A fitted model's guesses for real and hypothetical materials (not simulated directly).

Q: What does ML-r2SCAN + SOC give for CsSiB3O7 in Pna21, no. 33?
A: The conduction band spin-splitting energy is 0.0 meV.

Task: estimate the ML-r2SCAN with HSE06 band edges result for a substitutional Co impurity at the O site (Co_O) in GaSr2BaO4F in I4/mcm, no. 140 (Δμ at the growth limit of lowest defect ΔHf) (remark: further charges may be stable).
Answer: defect formation energy of the -1 charge state for EF at the valence band edge 6.19 eV

Task: estimate the ML-r2SCAN + SOC result for Sc2MoN4 in C2.
Answer: spin-splitting parameter α of the conduction band 0.0755 eV Å

Task: estimate the ML-r2SCAN+rVV10 result for AgPd2O4 in P2/m.
Answer: lightness in the CIE L*a*b* color space 66.6

Task: estimate the ML-r²SCAN result for PtSr4O6 in R-3c, no. 167.
Answer: me* along c 3.5 m_e

Task: estimate the ML-r²SCAN result for V8LaRu7O32 in P1, no. 1.
Answer: atomic volume 11.1 Å^3/atom

Q: What does ML-r2SCAN+rVV10 give for TiSi2Se4S2 in R3, no. 146?
A: The density of states effective mass of holes is 2.10 m_e.

Task: estimate the ML-r²SCAN result for ZrLi2Ge2O7 in P-1, no. 2 (T = 300 K).
Answer: c-axis phonon thermal conductivity kph 3.28 W/(m K)